Surrogate-model predictions

| Formula | Method | Remark | Ideal work of separation [J/m2] |
|---|---|---|---|
| orthorhombic ruthenium diboride (110)/tantalum nitride (10-10) (P-6m2) | ML-estimated r2SCAN+rVV10 | - | 2.3 |
| Amm2 KNbO3(010) on I-42m Cu2WS4(001) | ML-estimated r2SCAN+rVV10 | - | 0.3 |
| bcc sodium(100)/trigonal BaMg2P2(10-11) | ML-estimated r2SCAN+rVV10 | this method failed a lab check: work of separation | 0.5 |
| trigonal silicon ditelluride (01-11)/tetragonal dinickel boride (110) | ML-estimated r2SCAN+rVV10 | - | 2.9 |
| cubic Mo3Ga(100)/cubic scandium monosulfide (100) | ML-estimated r2SCAN+rVV10 | - | 2 |
| δ-Ni2Si(100)/cubic gallium phosphide (111)A | ML-estimated r2SCAN+rVV10 | this method failed a lab check: work of separation | 2.5 |
| monoclinic Pt6Si5(001)/fcc actinium(111) | ML-estimated r2SCAN+rVV10 | - | 3.1 |
| I4/mcm W2B(211) on Fm-3m ThN(111) | ML-estimated r2SCAN+rVV10 | - | 3.9 |